crystal & symmetry & system & functional & result \\
\hline
CaLaNiSi(11-20) surface & R3m & - & ML-RPBE & adsorption energy of N by RPBE -1.53 eV \\
LaScC2 & P42/mmc & (116) surface & ML-r²SCAN & adsorption energy of O by r2SCAN -3.09 eV \\